Values estimated by a neural network for real and hypothetical materials (not simulated directly):

| compound | space group | theory | plasma energy [eV] |
|---|---|---|---|
| As2 S1 Tm3 | Immm, orthorhombic | ML-DFT (r2SCAN) | 4.5 |
| Ba6TlCuO3 | P4/nmm | ML-DFT (r2SCAN) | 1.9 |
| S6 Ta1 Ti3 | R-3, rhombohedral | ML-DFT (r2SCAN) | 2.3 |
| Zr2Cr4Ni3Ag | P2/m | ML-DFT (r2SCAN) | 2.0 |
| Ba2Ni3IrGe4 | P1 | ML-DFT (r2SCAN) | 3.2 |
| Au3 In1 Ir2 Mg3 Zn5 | R3m, rhombohedral | ML-DFT (r2SCAN) | 5.5 |
| Au1 Pd2 Si4 | R-3m, rhombohedral | ML-DFT (r2SCAN) | 6.1 |
| La2AgRhAs4 | Amm2 | ML-DFT (r2SCAN) | 3.9 |
| Cu1 Hf1 Ir1 Rh1 | Pmmm, orthorhombic | ML-DFT (r2SCAN) | 4.4 |
| CaPd3B | R3m | ML-DFT (r2SCAN) | 4.1 |
| Al1 Co1 Ta1 | Imma, orthorhombic | ML-DFT (r2SCAN) | 3.3 |
| ordered Ti0.25Zr0.75Co | I4/mmm, tetragonal | ML-DFT (r2SCAN) | 4.0 |
| B6 C6 Mo1 Nb5 | P6/mmm, hexagonal | ML-DFT (r2SCAN) | 4.3 |
| Sb5 Sc1 Tm1 Y2 Zr1 | P2/m, monoclinic | ML-r²SCAN+rVV10 | 3.3 |
| Y2MnGa4Cu5Pt8 | P-62m | ML-DFT (r2SCAN) | 3.6 |
| B3 Nb2 Sc2 | C2/m, monoclinic | ML-DFT (r2SCAN) | 3.2 |
| Ir1 La2 Zn1 | P2_1/m, monoclinic | ML-DFT (r2SCAN) | 3.5 |
| Ba2Au2Ga | C2/m | ML-DFT (r2SCAN) | 2.5 |
| Ca1 Ni2 Ta1 | R3m, rhombohedral | ML-r²SCAN+rVV10 | 3.6 |
| Au1 V1 | Immm, orthorhombic | ML-DFT (r2SCAN) | 3.6 |
| Ni1 Th1 | Cmcm, orthorhombic | ML-DFT (r2SCAN) | 4.9 |
| Fe1 Ge2 Rh4 | I4/mmm, tetragonal | ML-DFT (r2SCAN) | 4.0 |
| Co1 Cu1 Nb1 O6 | P-31c, trigonal | ML-r²SCAN+U | 1.5 |
| C1 Sn1 Th1 Ti1 | P6_3mc, hexagonal | ML-DFT (r2SCAN) | 4.0 |